Formula & Space group & Theory & Conduction-band effective mass [mₑ] \\
\hline
orthorhombic Co2Sr2RbBr11 & Imm2 & ML-r²SCAN+U & 9.0 \\
monoclinic NiEuF5 & C2/c & ML-r²SCAN+U & 23.0 \\
monoclinic HfF4 & P21/c & ML-r²SCAN+rVV10 & 2.10 \\
monoclinic H6C6S2BrF3 & C2/c & ML-r²SCAN+rVV10 & 3.6 \\